Estimated by a model fitted to DFT

- hexagonal Ni3N(0001)/tetragonal Ir3Si(101) interface: estimated r2SCAN+rVV10 work per unit area to separate the interface into two free surfaces 4.98 J m⁻²
- cubic MgAg(110)/hexagonal Ti2GaC(10-10) interface: estimated r2SCAN+rVV10 work per unit area to separate the interface into two free surfaces 1.48 J m⁻²
- CsCl-type NdCd(111)/cubic ZrRu(110) interface: estimated r2SCAN+rVV10 work per unit area to separate the interface into two free surfaces 2.8 J m⁻²
- cubic MgPd(111)/marcasite-type NiSb2(010) interface: estimated r2SCAN+rVV10 work per unit area to separate the interface into two free surfaces 2.14 J m⁻²
- P63/mmc PdTe(10-10) on Pm-3m Ti3AlC(100): estimated r2SCAN+rVV10 work per unit area to separate the interface into two free surfaces 2.1 J m⁻²
- cubic ScPt3(110)/tetragonal V3B2(100) interface: estimated r2SCAN+rVV10 work per unit area to separate the interface into two free surfaces 5.39 J m⁻²
- Pm-3m NdCd(111) on Pm-3m TbHg(111): estimated r2SCAN+rVV10 work per unit area to separate the interface into two free surfaces 2.89 J m⁻²
- Be(0001)/Mo-terminated SrMoO3(001): estimated r2SCAN+rVV10 (remark: this method has passed no lab check, and failed one on pairs that react) reversible work per unit area to separate the interface into two free surfaces 1.91 J m⁻²